amorphous Ge26Se49Nb25 / ML-r²SCAN+rVV10 (remark: a learned potential made the glass) / Young modulus: 40.2 GPa